ML estimates for known or invented materials:

Task: estimate the ML-r2SCAN result for amorphous Fe72B19P9 (remark: a learned potential made the glass).
Answer: mass density (ρ) 7.08 g/cc

Task: estimate the ML-r2SCAN+rVV10 result for amorphous Al40Si27Sr21B12 oxynitride with 20% N (remark: a learned potential made the glass).
Answer: mass density (ρ) 3.15 g/cc

Q: What does ML-r2SCAN give for amorphous Fe43B30N27 (remark: a learned potential made the glass)?
A: The mass density (ρ) is 5.80 g/cc.

Q: What does ML-r2SCAN+rVV10 give for 88.7Al2O3-11.3TiO2 glass (mol%) (remark: a learned potential made the glass)?
A: The mass density (ρ) is 3.23 g/cc.

Task: estimate the ML-r2SCAN+rVV10 result for amorphous Sb54Te25S21 (remark: a learned potential made the glass).
Answer: mass density (ρ) 5.44 g/cc

Task: estimate the ML-r2SCAN+rVV10 result for 86.9Y2O3-13.1SiO2 glass (mol%) (remark: a learned potential made the glass).
Answer: mass density (ρ) 4.99 g/cc

Q: What does ML-r2SCAN+rVV10 give for Sb9Ge6Se85 glass (remark: a learned potential made the glass)?
A: The mass density (ρ) is 4.44 g/cc.

Q: What does ML-r2SCAN+rVV10 give for Ge4Si5Te62S29 glass (remark: a learned potential made the glass)?
A: The mass density (ρ) is 4.68 g/cc.

Q: What does ML-r2SCAN give for amorphous Co77P14Y9 (remark: a learned potential made the glass)?
A: The mass density (ρ) is 7.64 g/cc.

Task: estimate the ML-r2SCAN result for Ni54Zr18W28 glass (remark: a learned potential made the glass).
Answer: mass density (ρ) 11.77 g/cc

Q: What does ML-r2SCAN+rVV10 give for amorphous Hf43Ti29Zr28 oxide (remark: a learned potential made the glass)?
A: The mass density (ρ) is 6.85 g/cc.

Q: What does ML-r2SCAN+rVV10 give for Hf0.82Al0.18O1.413N0.331 glass (remark: a learned potential made the glass)?
A: The mass density (ρ) is 8.89 g/cc.

Task: estimate the ML-r2SCAN+rVV10 result for amorphous Sc61Al26N9P4 oxide (remark: a learned potential made the glass).
Answer: mass density (ρ) 3.64 g/cc

Q: What does ML-r2SCAN+rVV10 give for 44.9SnO2-42.7ZnO-8.4Ga2O3-3.9In2O3 glass (mol%) (remark: a learned potential made the glass)?
A: The mass density (ρ) is 6.17 g/cc.

Q: What does ML-r2SCAN+rVV10 give for amorphous W70La30 oxide (remark: a learned potential made the glass)?
A: The mass density (ρ) is 5.98 g/cc.

Task: estimate the ML-r2SCAN+rVV10 result for Hf18Se73S9 glass (remark: a learned potential made the glass).
Answer: mass density (ρ) 5.46 g/cc

Q: What does ML-r2SCAN give for Ta63N37 glass (remark: a learned potential made the glass)?
A: The mass density (ρ) is 14.56 g/cc.

Task: estimate the ML-r2SCAN+rVV10 result for 68.1Lu2O3-23SiO2-8.8Al2O3 glass (mol%) (remark: a learned potential made the glass).
Answer: mass density (ρ) 7.99 g/cc

Task: estimate the ML-r2SCAN+rVV10 result for 44La2O3-42Nb2O5-14Y2O3 glass (mol%) (remark: a learned potential made the glass).
Answer: mass density (ρ) 5.54 g/cc

Q: What does ML-r2SCAN+rVV10 give for 65TiO2·35GeO2 glass (remark: a learned potential made the glass)?
A: The mass density (ρ) is 3.93 g/cc.

Task: estimate the ML-r2SCAN+rVV10 result for amorphous Si79Zr15B6 oxide (remark: a learned potential made the glass).
Answer: mass density (ρ) 2.58 g/cc

Task: estimate the ML-r2SCAN+rVV10 result for Ge20Si4S29Se47 glass (remark: a learned potential made the glass).
Answer: mass density (ρ) 3.41 g/cc

Task: estimate the ML-r2SCAN+rVV10 result for amorphous Si40Sb22Pb19Al19 oxide (remark: a learned potential made the glass).
Answer: mass density (ρ) 4.40 g/cc

Task: estimate the ML-r2SCAN+rVV10 result for 82Ga2O3·18Al2O3 glass (remark: a learned potential made the glass).
Answer: mass density (ρ) 4.90 g/cc